In the case of Ca2GeF8, the room-temperature ML-estimated atomic volume Ω is 11.80 Å³.